## trigonal Au2ZrP2 (space group P-3m1)
ML-DFT-r2SCAN results
formation enthalpy: -0.55 eV atom⁻¹

## amorphous Se-Ge-S (25 at.% Ge and 15 at.% S, balance Se)
ML-r2SCAN+rVV10 results
remark: a learned potential made the glass
ΔEf: -0.16 eV atom⁻¹

## amorphous Mo35Hf33Ti20La12 oxide
ML-r2SCAN+rVV10 results
remark: a learned potential made the glass
ΔEf: -3.11 eV atom⁻¹

## hexagonal BeTe (space group P6_3mc), substitutional Li on the Be site
ML-DD-RSH-CAM results
remark: further charges may be stable
acceptor ionization energy (0/1-): 0.08 eV